Machine-learning estimates, not calculations

Compound  Theory  Remark  Separation work [J m-2]
rutile IrO2(100)/monoclinic LaTaO4(001) stack  ML-estimated r²SCAN+rVV10  this method failed a lab check: work of separation  1.59
Fm-3m VN(100) on I-42m Cu2ZnGeSe4(001)  ML-estimated r²SCAN+rVV10  this method failed a lab check: work of separation  0.86
InSe(0001) [P63/mmc]/hexagonal PbI2(0001) [4H polytype] stack  ML-estimated r²SCAN+rVV10  -  0.16
rock-salt LaBi(100)/cubic HfN(100) stack  ML-estimated r²SCAN+rVV10  -  1.36
hexagonal Ti2InN(0001)/tetragonal BiOCl(001) stack  ML-estimated r²SCAN+rVV10  this method failed a lab check: work of separation  1.88
Pm-3m FeCo(110) on P63/mmc ZrNi3(10-10)  ML-estimated r²SCAN+rVV10  -  4.3
B2 PrMg(100)/L10 MnPt(001) stack  ML-estimated r²SCAN+rVV10  -  3.27
fcc Ag(100)/tetragonal NbPd3(001) stack  ML-estimated r²SCAN+rVV10  -  2.97
WC-type ZrTe(10-11)/cubic YPd3(111) stack  ML-estimated r²SCAN+rVV10  -  2.73
I4/m Nb5Se4(100) on P42/mnm MoO2(001)  ML-estimated r²SCAN+rVV10  -  0.58
cubic InP(110)/spinel ZnAl2S4(110) stack  ML-estimated r²SCAN+rVV10  -  0.62
monoclinic AlNbO4(110)/cubic PbS(110) stack  ML-estimated r²SCAN+rVV10  -  0.66